Estimates from a network trained on simulations for real and hypothetical materials (not simulated directly):

[ML-r2SCAN] CaMn5C3 in P-3: ρ = 5.43 g/cc